Learned estimates of DFT results for real and hypothetical materials.

a-Zr0.75Si0.17Al0.08O1.96 / ML-r2SCAN+rVV10 (remark: a learned potential made the glass) / Young's modulus of elasticity 126 GPa
LaSbSc (space group Pnma), (210)-oriented surface / ML-r2SCAN+rVV10 / surface energy σ 1.05 J m⁻²
MnSn10O20 (space group P-1) / ML-r2SCAN+U / hole effective mass 10.4 m0
AgGaHg2S4 (space group I-42m), (001)-oriented surface, from the bulk band edges / ML-r2SCAN / ionization energy 5.57 eV